Mo$_2$Rh$_2$Sn in Amm2 was studied in ML-r²SCAN+rVV10, where its shear elastic modulus equals 94 GPa.
Within ML-r²SCAN with HSE06 band edges, the Ag$_3$Sn/ZnTe (001) metal-semiconductor junction (remark: this method failed a lab check) is found to have a Schottky barrier Φ$_n$ of 1.3 eV.
Within ML-r²SCAN, a dilute solid solution of nickel in alpha-elemental tantalum is found to have a solution energy relative to the elemental solute of 0.2 eV.
the ML WSSe (S side down)/HfTe$_2$ interface was studied in ML-r²SCAN+rVV10 with HSE06 band edges (remark: this method failed a lab check), where its Schottky barrier Φ$_n$ equals 0.8 eV.
the junction between Si$_{0.03125}$Ge$_{0.96875}$ and Ge$_{0.875}$Sn$_{0.125}$, (110) orientation, at the in-plane lattice constant of Ge was studied in ML-HSE06 with spin–orbit coupling (remark: this method failed a lab check), where its VBO (Si$_{0.03125}$Ge$_{0.96875}$ − Ge$_{0.875}$Sn$_{0.125}$) equals -0.3 eV.
Within ML-r²SCAN+rVV10, the interface between CuZn (110) and V$_2$O$_5$ (001) (remark: this method failed a lab check) is found to have a reversible work per unit area to separate the interface into two free surfaces of 1.0 J m⁻².
Fr6K4Na2Li3H15 in P-1 was studied in an ML model of an optimally tuned hybrid with spin-orbit coupling, where its predicted bandgap equals 4.6 eV.
Within ML-r²SCANh, Ti$_3$SnO$_7$ in P2$_1$/m (remark: without LO-TO splitting) is found to have a top zone-centre optical mode of 854 1/cm.